Surrogate-model predictions

Within surrogate r²SCAN+rVV10, Pt (111) bonded to Ta-terminated Ta2B (001) (CuAl2 structure) (remark: this method has passed no lab check, and failed one on pairs that react) is found to have an ideal work of separation (W_sep) of 6 J/m2.
Within surrogate r²SCAN+rVV10, I4/m Nb5Se4(110) on P63/mmc WSe2(0001) (remark: this method failed a lab check: work of separation) is found to have a separation work of 0.3 J/m2.
Within surrogate r²SCAN+rVV10, the Pt2Si3 (10-10) (P63/mmc)/SrBi2Ta2O9 (100) (Cmc21) interface (remark: this method failed a lab check: work of separation) is found to have a separation work of 1.6 J/m2.
the TiAl3 (112) (I4/mmm)/MgS (100) (Fm-3m) interface was studied in surrogate r²SCAN+rVV10 (remark: this method failed a lab check: work of separation), where its separation work equals 0.9 J/m2.
the V2C (010) (Pbcn)/Tm (10-11) (P63/mmc) interface was studied in surrogate r²SCAN+rVV10, where its separation work equals 3.9 J/m2.
Within surrogate r²SCAN+rVV10, Ce (111) bonded to SiO2 (111) (α-cristobalite structure) (remark: this method failed a lab check: a work of adhesion's change between two substrates) is found to have an ideal work of separation (W_sep) of 1.5 J/m2.
Within surrogate r²SCAN+rVV10, P4/nmm NdSF(001) on P63mc InN(10-10) is found to have a separation work of 1 J/m2.
the NbP (001) (I41md)/SmSF (001) (P4/nmm) interface was studied in surrogate r²SCAN+rVV10 (remark: this method failed a lab check: work of separation), where its separation work equals 2.2 J/m2.
Fm-3m Ni(100) on P42/mnm ZnF2(101) was studied in surrogate r²SCAN+rVV10 (remark: this method failed a lab check: work of separation), where its separation work equals 1 J/m2.
the Cu2S (100) (P43212)/LaFeO3 (100) (Pnma) interface was studied in surrogate r²SCAN+rVV10, where its separation work equals 0.7 J/m2.
the Cu2ZnSnS4 (100) (I-4)/BaWO4 (001) (I41/a) interface was studied in surrogate r²SCAN+rVV10, where its separation work equals 0.4 J/m2.
P6/mmm LaCu2(0001) on Fm-3m Cs2TeBr6(111) was studied in surrogate r²SCAN+rVV10 (remark: this method failed a lab check: work of separation), where its separation work equals 1.9 J/m2.
the CoAl (100) (Pm-3m)/BaSnO3 (100) (Pm-3m) interface was studied in surrogate r²SCAN+rVV10 (remark: this method failed a lab check: work of separation), where its separation work equals 3.7 J/m2.
the Ti2InN (0001) (P63/mmc)/K2Te (111) (Fm-3m) interface was studied in surrogate r²SCAN+rVV10 (remark: this method failed a lab check: work of separation), where its separation work equals 0.7 J/m2.
Within surrogate r²SCAN+rVV10, the ZrB2 (0001) (P6/mmm)/Y2BiO2 (001) (I4/mmm) interface is found to have a separation work of 3.8 J/m2.
Within surrogate r²SCAN+rVV10, the Cr2AlC (0001) (P63/mmc)/MoO2 (10-1) (P21/c) interface is found to have a separation work of 3.6 J/m2.
Within surrogate r²SCAN+rVV10, I41/amd Sn(101) on P-4m2 AlInAs2(100) [zincblende (110)] (remark: this method failed a lab check: work of separation) is found to have a separation work of 0.8 J/m2.
Within surrogate r²SCAN+rVV10, the ZrSi (001) (Cmcm)/Hf (10-10) (P63/mmc) interface is found to have a separation work of 3.7 J/m2.
Within surrogate r²SCAN+rVV10, the BaS3 (001) (P-421m)/Ag2O (110) (Pn-3m) interface is found to have a separation work of 0.8 J/m2.
Within surrogate r²SCAN+rVV10, the LiI (100) (Fm-3m)/NaCl (100) (Fm-3m) interface is found to have a separation work of 0.2 J/m2.
the ErSb (100) (Fm-3m)/WN (0001) (P-6m2) interface was studied in surrogate r²SCAN+rVV10, where its separation work equals 3 J/m2.
I4/mcm Ta2Ni(101) on Fm-3m Co(111) was studied in surrogate r²SCAN+rVV10, where its separation work equals 4.6 J/m2.
Within surrogate r²SCAN+rVV10, the RbTmO2 (0001) (R-3m)/Ba5Ta4O15 (0001) (P-3m1) interface is found to have a separation work of 0.7 J/m2.
Within surrogate r²SCAN+rVV10, Ca (001) bonded to Mo2C (101) (ζ-Fe2N structure) (remark: this method has passed no lab check, and failed one on pairs that react) is found to have an ideal work of separation (W_sep) of 2.3 J/m2.